According to ML-r2SCAN+rVV10, 1L-PbI2 on a NbSe2 electrode has an ideal work of separation (unrelaxed) of 0.20 J/m2.

According to ML-r2SCAN+rVV10, 1L-GaTe on a Zn(10-10) electrode has an ideal work of separation (unrelaxed) of 0.32 J/m2.

At the ML-r2SCAN+rVV10 level, 1L-HfS2 on an Os(10-10) electrode shows an ideal work of separation (unrelaxed) of 1.88 J/m2.

At the ML-r2SCAN+rVV10 level, monolayer BiOBr on IrO2(110) shows an ideal work of separation (unrelaxed) of 0.74 J/m2.

At the ML-r2SCAN+rVV10 level, 1L-WSSe (Se side down) on a PdTe2 electrode shows an ideal work of separation (unrelaxed) of 0.29 J/m2.

According to ML-r2SCAN+rVV10, monolayer GeS on Al(100) has an ideal work of separation (unrelaxed) of 0.58 J/m2.

At the ML-r2SCAN+rVV10 level, 1L-MoS2 on a Ni(111) electrode shows an ideal work of separation (unrelaxed) of 1.46 J/m2.

At the ML-r2SCAN+rVV10 level, 1L-WS2 on a Cu(100) electrode shows an ideal work of separation (unrelaxed) of 0.95 J/m2.

At the ML-r2SCAN+rVV10 level, 1L-WS2 on a Ni(111) electrode shows an ideal work of separation (unrelaxed) of 1.23 J/m2.

According to ML-r2SCAN+rVV10, 1L-HfS2 on a Ru(0001) electrode has an ideal work of separation (unrelaxed) of 1.62 J/m2.

At the ML-r2SCAN+rVV10 level, monolayer InSe on Rh(110) shows an ideal work of separation (unrelaxed) of 1.97 J/m2.

According to ML-r2SCAN+rVV10, 1L-WSSe (Se side down) on an In(101) electrode has an ideal work of separation (unrelaxed) of 0.40 J/m2.

At the ML-r2SCAN+rVV10 level, 1L-ZrNCl on a V(110) electrode shows an ideal work of separation (unrelaxed) of 1.02 J/m2.

At the ML-r2SCAN+rVV10 level, 1L-SnS on a Mg(0001) electrode shows an ideal work of separation (unrelaxed) of 0.54 J/m2.

According to ML-r2SCAN+rVV10, 1L-GaS on a PdTe2 electrode has an ideal work of separation (unrelaxed) of 0.22 J/m2.

At the ML-r2SCAN+rVV10 level, 1L-HfSe2 on a Ta(111) electrode shows an ideal work of separation (unrelaxed) of 1.89 J/m2.